Estimates from a network trained on simulations for real and hypothetical materials (not simulated directly).

ML-r2SCAN+rVV10 run on C3H10Cl5Hg2O (R-3) finished: formation energy with SOC = -0.50 eV per atom
ML-HSE06 run on Hf1 Mo2 O8 (Cm) finished: estimated lowest direct bandgap = 4.51 eV
ML-r2SCAN+U run on Rb2FeF6 (P42/mnm) finished: Curie–Weiss temperature = 2 K
ML-r2SCAN run on Ir1 Mg1 O1 S4 Th1 (Pm) finished: slope of ln(magnetic moment) vs. ln(volume) = 0.69